Estimates, from a fitted model

For each compound: ML-estimated band gap [eV]; ML-estimated bulk modulus B [GPa]; ML-estimated heat of formation [eV/at.]; ML-estimated shear modulus [gigapascals]; ML-estimated low-frequency dielectric constant
Al<sub>0.08</sub>In<sub>0.92</sub>Sb (aluminum indium antimonide) | 0.36 47.5 -0.16 22.6 16.7
As<sub>2</sub>BiP<sub>2</sub>S<sub>3.5</sub>Se<sub>3.5</sub> (C2/c, No. 15) | 1.52 23.2 -0.24 13.1 21.0
Ti<sub>0.6</sub>Sn<sub>2.4</sub>Se<sub>4</sub> (titanium tin selenide) | 0.72 32.6 -0.61 16.8 59
CrSn<sub>3</sub>O<sub>6</sub> (chromium tin oxide) | 2.14 53 -1.9 32.0 16.6
Li<sub>2</sub>In<sub>2</sub>Sb<sub>2</sub>Se<sub>3</sub>S<sub>4</sub> | 1.89 30.5 -0.72 14.7 21.9
LaMnPS<sub>0.97</sub>Te<sub>0.03</sub> | 0.93 64 -1.6 29.0 18.4
Bi<sub>0.5</sub>In<sub>0.5</sub>F<sub>3</sub> (bismuth indium fluoride) | 4.61 19.7 -2.5 17.9 13.4
Ba<sub>3</sub>Ag<sub>2</sub>Sn<sub>2</sub>Se<sub>8</sub> (barium silver tin selenide) | 1.62 38.6 -1.2 18.8 16.0
Na3CuB5O10 | 2.90 56 -2.4 29.3 5.8
CsCaI0.6Cl2.4 | 6.91 19.7 -2.5 10.4 7.4
CeOS2Sb | 0.97 68 -1.9 29.6 42.9
KBiTe<sub>2</sub>O<sub>8</sub> | 2.85 87 -1.3 44.2 19.7
Pd0.99Rh0.01S2 | 0.72 42.3 -0.27 25.8 14.1
Bi<sub>2</sub>SbTe<sub>4</sub> | 0.16 37.4 -0.16 19.1 167
Hg<sub>3</sub>S<sub>1.96</sub>I<sub>2</sub>O<sub>0.04</sub> | 2.23 22.4 -0.33 9.0 14.6
Ti<sub>3</sub>Nd<sub>14</sub>Na<sub>2</sub>Se<sub>12</sub>O<sub>16</sub> | 1.19 82 -2.9 38.1 24.2
LaCl2.95Br0.05 (R-3) | 6.71 36.8 -2.8 15.8 10.1
Na<sub>2</sub>BaSiO<sub>4</sub> | 5.61 71 -2.8 34.8 10.2
POsO0.03S0.97 | 1.40 195 -0.59 139 19.9
Bi<sub>4</sub>Rb<sub>6</sub>PBr<sub>21</sub> | 2.48 13.8 -1.2 6.7 11.6
K4Zr3Se14 | 1.88 25.1 -1.2 13.4 13.0
Sb<sub>0.96</sub>Ce<sub>0.04</sub>SI | 1.84 19.7 -0.37 10.9 54
Co0.11Sn0.89O2 | 3.46 211 -1.9 94 13.1
Sn<sub>3</sub>Li<sub>7</sub>Ba<sub>3</sub>HS<sub>13</sub> | 2.85 35.8 -1.4 19.0 9.8
auric selenide | 0.93 32.3 0.00 13.6 16.6
RbIF<sub>2</sub> | 2.99 17.5 -2.0 8.1 7.3
Ba<sub>1.75</sub>La<sub>0.25</sub>MnAg<sub>1.86</sub>Se<sub>2</sub>O<sub>2</sub> | 1.33 61 -1.8 31.5 19.7
Eu<sub>2</sub>GeO<sub>4</sub> (P2<sub>1</sub>/c, No. 14) | 2.35 85 -2.9 40.0 11.2
N<sub>2</sub>Se<sub>0.4</sub>S<sub>2.6</sub> | 2.37 11.2 0.45 6.9 6.7
K2NbTe6 | 1.06 19.6 -0.63 9.5 12.9
Rb2PdS2 | 1.79 37.6 -1.1 17.4 8.7
Cu<sub>2</sub>MgGeSe<sub>4</sub> | 1.61 64 -0.59 23.4 10.4